# Estimates from a network trained on simulations for known or invented materials (not calculations)

When NiSnW4S10 (Fdd2) is calculated with ML-r2SCAN+rVV10 and r2SCAN, the electron polaron coupling constant α is 0.10.